1. Ni2NbTe3(10-1) slab (P2_1/m): ML-RPBE E_ads(H) from RPBE 0.48 eV